Estimates, from a fitted model

Table. ML-estimated melting point [K].
MgCs$_{3}$Br$_{5}$ [No. 140], 850
HoMn, 1400
Cu3Au7, 1200
EuSn2, 1200
Al$_{9}$Ru$_{8}$Tb$_{26}$, 1200
Sc5Fe2B3O15, 1800
InKI$_{4}$, 600
Pm2Se3, 2000
Gd$_{2}$SiCl$_{2}$, 1400
CeTe$_{6.19}$S$_{0.01}$, 980
PtSnNb [No. 62], 1600
WTi$_{3}$ [No. 223], 1800
Rb$_{2}$GeCl$_{6}$, 730
Si1.8Bi0.2208B0.0192Se2.96, 940
Ta$_{3}$Ge$_{7}$, 1700
Cu$_{4}$Tl$_{2}$I$_{10}$CBr$_{4}$, 510
CoCrKS$_{3}$, 1300
AgCaCl$_{3}$, 770
HgSm$_{2}$Rb$_{6}$I$_{13}$, 800
SnMgRb$_{2}$O$_{4}$, 1600
PtVSb, 1400
LaAl2GaSbAs3, 1400
RhNi$_{7}$, 1700
InF$_{2}$, 770
Co$_{5}$Gd$_{3}$O$_{12}$, 2000
Cd$_{2}$Gd, 1300
Cd2P, 920
Tl$_{5}$Tb$_{3}$, 1400
Ga4Sc, 940
P$_{4}$Ce$_{2}$O$_{13}$ [No. 14], 1400
IrInLu, 1800
Fe0.8Rh0.2, 1600